We used a machine-learned model to estimate what the named method would give for every value below; these are not calculations or measurements. Some random noise has been added.

ML-HSE06 neutral-pair binding energy (positive when the pair is more stable than its separate neutral parts) for a vacant Te site next to H on the Te sublattice in zinc-blende ZnTe: 1.5 eV.
If ML-r2SCAN is used for a single vanadium interstitial at the interface between Mo3Ga and Si(111) (remark: an idealized interface), the resulting segregation energy (energy change on moving the dopant from inside the semiconductor to its most stable interface site) is -2.3 eV.
ML-r2SCAN relaxed work of separation for a layer of Al3Sc(111) on a substrate of C40-type TaSi2(0001) with 10.2 atoms/nm² of Cl sandwiched between them (remark: not checked against measurements): 1.0 J/m².
Method: ML-HSE06; property: binding energy (separated minus paired, all defects neutral); structure: a defect pair in bulk hexagonal BN with the Ca-on-B substitution next to an interstitial Nb atom; value: 6.3 eV.
The ML-r2SCAN data give the interfacial work of separation for Co(0001) in contact with TiO2-ended cubic perovskite-type SrTiO3(001) across an interface containing a sheet density of 5.3e14 H atoms per cm² (remark: not checked against measurements) as about 1.0 J/m2.
Method: ML-r2SCAN+rVV10; property: interfacial work of separation (both surfaces relaxed, impurity retained by the one that binds it more strongly); structure: Pb(111) on Nb-ended NbB2(0001) (aluminium diboride structure) with 4.0e14 atoms/cm² of B between them (remark: this method has passed no lab check, and failed one on pairs that react); value: 2.7 J/m2.
ML-HSE06 | Sn on the Si sublattice and an interstitial Ag atom in adjacent positions in the SiGe (F-43m) lattice (remark: all defects neutral) | defect-pair binding energy | 0.52 eV
We consider the Al3Sc(111)/C40-type TaSi2(0001) boundary decorated with 2.5 atoms of C per square nanometre (remark: not checked against measurements), for which the ML-r2SCAN relaxed separation work is 2.64 J/m².
ML-HSE06 | silicon containing F at an interstitial site attached to the dopant-decorated vacancy Te2V | interstitial binding energy (relative to the existing neutral cluster and a distant neutral interstitial, positive if bound) | 2.28 eV
As for one Cu atom in an interstitial position next to a single B interstitial in Hf0.5Zr0.5O2 in hafnia's polar orthorhombic form, with Hf and Zr in alternate (001) planes (remark: all defects neutral), the pairwise binding energy with ML-HSE06 comes out at about -0.37 eV.
[ML-r2SCAN] The interface segregation energy (lowest-energy interface site minus semiconductor bulk site) for the C_i defect in the interfacial region of Fe3Si/Si(111) (remark: an idealized interface) is -1.7 eV.
For the vacancy-centred SC3V cluster in silicon, the total binding energy (energy released on assembling the neutral cluster from isolated neutral defects) expected from ML-HSE06 is 4.3 eV.
According to ML-HSE06, the cluster binding energy (isolated neutral vacancy and dopants minus the neutral cluster) for a cluster of two Zn and two Si substituted next to a vacancy in Ge (Fd-3m) equals 1.70 eV.
Next is a layer of Pb(111) on a substrate of β-YF3-type YF3(111) with Cl impurities at 1.7e14 cm⁻² sandwiched between them (remark: this method failed a lab check: a work of adhesion's change between two substrates), where ML-r2SCAN+rVV10 puts the impurity-modified work of separation at 0.27 J/m2.
Question: For the Ta_i defect at the junction of Sr and Si(110) (remark: an idealized interface), what is the segregation energy in ML-r2SCAN? Answer: -0.96 eV.
